Neither calculated nor measured, every value below is a machine-learned model's estimate of what the named method would find. Some random noise has been added.

For reference, the ML-DFT (r2SCAN) interface segregation energy (referenced to the dopant inside the semiconductor, negative if the best interface site attracts it) for an interface between AuSn and Si (110) containing Ga on a host lattice site (remark: an idealized interface) is -0.5 eV.
We report the ML-DFT (r2SCAN) minimum segregation energy (interface minus semiconductor interior, at the most favourable site) for interstitial N located at the Si (111)/Pd (fcc) boundary (remark: an idealized interface) as -1.3 eV.
The ML-DFT (r2SCAN) prediction for the minimum segregation energy (interface minus semiconductor interior, at the most favourable site) of the GdSi/Si (110) interface with one Fe atom in an interstitial position (remark: an idealized interface) is -2.54 eV.
System: one H atom in an interstitial position at the interface that Ge (001) forms with RhSi (remark: an idealized interface); functional: ML-DFT (r2SCAN); best-site segregation energy (interface minus semiconductor interior): -1.36 eV.
According to ML-DFT (r2SCAN), the bulk-to-interface transfer energy (dopant energy at the best interface site minus that in the semiconductor) for the S interstitial at an interface site in the Nb3Pt/Si (001) stack (remark: an idealized interface) equals -2.3 eV.
For reference, the ML-DFT (r2SCAN) dopant segregation energy (positive if the dopant prefers the semiconductor interior to every interface site) for an interface between Pd2As (relaxed from COD 9012381) and Si (001) containing one vanadium atom in an interstitial position (remark: an idealized interface) is -2.00 eV.
With the ML-DFT (r2SCAN) functional, the dopant segregation energy (best interface site relative to the semiconductor interior, negative if the interface is preferred) for the Nb3Ga (relaxed from COD 1522559)/Si (111) heterointerface hosting an extra Zr atom between lattice sites (remark: an idealized interface) works out to -3.8 eV.
Method: ML-DFT (r2SCAN); property: dopant segregation energy (positive if the dopant prefers the semiconductor interior to every interface site); structure: the Co interstitial sitting between the Pt film and the Ge (001) surface (remark: an idealized interface); value: about -1.5 eV.
System: interstitial Na at the buried interface of Mg (hcp)-covered Si (001) (remark: an idealized interface); functional: ML-DFT (r2SCAN); segregation energy (energy change on moving the dopant from inside the semiconductor to its most stable interface site): -0.58 eV.
If you need the minimum segregation energy (interface minus semiconductor interior, at the most favourable site) for the Al_i defect at the interface of RuZn3 on Si (001) (remark: an idealized interface), ML-DFT (r2SCAN) gives about -2.0 eV.
Estimated segregation energy per atom (most stable interface position minus a position inside the semiconductor) for the N_Si substitutional defect at an interface site in the Ti/Si (001) stack (remark: an idealized interface) (ML-DFT (r2SCAN)): -3.5 eV.
Within the ML-DFT (r2SCAN) approximation, the dopant segregation energy (best interface site relative to the semiconductor interior, negative if the interface is preferred) for Mg occupying one Ge site at an interface site in the Zr3Au/Ge (001) stack (remark: an idealized interface) takes the value about -2.36 eV.
The ML-DFT (r2SCAN) data give the interface segregation energy for a substitutional Te atom sitting between the Ti2AlC (MAX phase) film and the Ge (001) surface (remark: an idealized interface) as -2.3 eV.
If you need the interface segregation energy for interstitial H sitting between the YGe film and the Si (001) surface (remark: an idealized interface), ML-DFT (r2SCAN) gives -1.8 eV.
The value we adopt for the ML-DFT (r2SCAN) minimum segregation energy (interface minus semiconductor interior, at the most favourable site) of a single Ru interstitial at an interface site in the Ni3Si (Cu3Au type)/Ge (111) stack (remark: an idealized interface) is -2.6 eV.
In ML-DFT (r2SCAN), the energy of segregation (dopant at the optimal interface site minus dopant in the semiconductor) associated with an extra Mo atom between lattice sites placed at the YPd3-on-Si (001) interface (remark: an idealized interface) is -1.75 eV.
